Estimated by a model fitted to DFT

bulk 2H-tungsten(IV) selenide, migration of the vanadium interstitial, q=+2 / surrogate HSE06 hybrid DFT / migration barrier 1.45 eV
alpha-Al2O3 (R-3c), Hf on Al's site next to interstitial Ni / ML-estimated HSE06 hybrid DFT / binding energy (positive if they attract) (Fermi level at the valence band's top) -1.41 eV
elemental silicon-I, complex of a substitutional Zn dopant and the Be interstitial / ML-predicted HSE06 hybrid DFT (remark: shallow levels aren't counted) / transition level above valence band (+1/0) 0.06 eV
SrTiO3 (I4/mcm), P migration by the interstitial mechanism, tetragonal, charge +1 / ML-estimated r2SCAN meta-GGA / migration barrier 1.2 eV
bixbyite indium sesquioxide, complex of In-site K and In-site Mg / ML-predicted HSE06 hybrid DFT (remark: shallow levels aren't counted) / transition level above valence band (-2/-3) 2 eV
monoclinic gallia, complex of Ga-site Fe and Ga-site Mn / ML-estimated HSE06 hybrid DFT (remark: shallow levels aren't counted) / transition level above valence band (+1/0) 1.73 eV
hexagonal germanium oxide, complex of Ge-site Na and the Cr interstitial / ML-predicted HSE06 hybrid DFT (remark: shallow levels aren't counted) / transition level below conduction band (+1/0) 3.49 eV
quartz (silicon(IV) oxide) (P3221, #154), complex of Si-site Al and Si-site Li / estimated HSE06 hybrid DFT / binding energy (positive if they attract) (Al_Si(-1) + Li_Si(-1) → Al_Si–Li_Si(-2)) 0.04 eV